Estimates, from a fitted model

Columns: ML-estimated static relative permittivity; ML-estimated modulus of rigidity [GPa]; ML-estimated thermal conductivity k [W/(cm K)]; ML-estimated elastic modulus [gigapascals]
La0.44Ga1.56O3: 13.9 55 0.035 146
CdNd2OsO6: 19.2 48.2 0.024 131
NiBa2Ge2O7: 9.0 36.9 0.026 95
B2W2O9: 10.3 39.3 0.09 92
F15NbORb2Sb2: 6.0 10.0 0.009 24.6
Eu3Sc5O12: 19.4 82 0.049 213
Ba2ErHfF11: 9.3 30.1 0.013 76
Hg3Br2O2: 12.2 11.4 0.0079 31.2